Values estimated by a neural network (not calculations)

When a crystalline Ni₃Ir/amorphous HfO₂ gate stack, interfacial oxygen 7 nm⁻² is calculated with ML-r²SCAN (remark: a learned potential made the glass; this method failed a lab check), the eWF is 5.83 eV.

We ran ML-r2SCAN+rVV10 on 1L PtS₂ in contact with NiSi₂(111) and found that its rigid work of separation is 0.73 J/m².

We ran ML-HSE06 + spin-orbit coupling on AlAs/In0.5Al0.3125Ga0.1875As on In0.375Ga0.625As(001) (remark: this method failed a lab check) and found that its valence band offset Ev(first layer) − Ev(second layer) is -0.31 eV.

We ran ML-r²SCAN on cubic Fe₁₇Al₁₅ (Fm-3m) and found that its shear modulus is 68 GPa.

When Sn on Bi's site in BaMg2Bi2 (P-3m1) (in the growth that favours it most) is calculated with ML-r2SCAN+rVV10 with HSE06 band edges (remark: further charges may be stable), the E_form (EF at midgap) is 0.27 eV.

We ran ML-r²SCAN on cubic Dy₃Cu₃As₄ (I-43d) and found that its directionally averaged lattice thermal conductivity κl at room temperature for a monoisotopic composition (Peierls–Boltzmann equation, r2SCAN) is 2.33 W/m-K.

When SrHf5Se8 (C2/m) is calculated with ML-r²SCAN, the plasma energy is 2.64 eV.

We ran ML-r²SCAN on a monoclinic Ca₂LaTaO₆(10-1) slab (P2₁) and found that its γ_surf is 1.22 J/m².

We ran ML-r²SCAN on the TiB₂/Si(001) metal-semiconductor junction and found that its interfacial energy γ is 2.34 J/m².

We ran ML-r²SCAN on a hexagonal Hf₂Nb₃Si(21-30) slab (P6₃/mmc) and found that its WF is 3.62 eV.

When the neutral fluorine vacancy (VF) in orthorhombic silver(II) fluoride (AgF₂) (Pbca) (F-rich) is calculated with ML-r²SCAN, the formation energy E_f is 2.34 eV.

We ran ML-r2SCAN+rVV10 with HSE06 band edges on Si(100) covered by BaHfN₂(001), coincidence cell 2 and found that its valence band offset Ev(film) − Ev(substrate) is -0.44 eV.

We ran ML-r2SCAN+rVV10 with HSE06 band edges on ErMg(110)/Sr₂GeSe₄(010), coincidence cell 2 (remark: this method failed a lab check; 4f levels left out) and found that its Schottky barrier to the conduction band is 0.27 eV.

When BaSnO₃(110) with a ScAl₃(110) overlayer, coincidence cell 2 is calculated with ML-r2SCAN+rVV10 (remark: this method failed a lab check), the work of separation is 2.70 J/m².

We ran ML-r²SCAN on cubic Zr₃Pd₄Bi₄ (P-43m) and found that its static dielectric constant κ is 24.7.

We ran an ML model of the study of adsorption in HSE06+D4 (starting from r2SCAN's structures) on an orthorhombic SrBi₂Se₄(100) slab (Pnma) and found that its adsorption energy of sulfur from HSE06 with the D4 dispersion correction is 0.41 eV.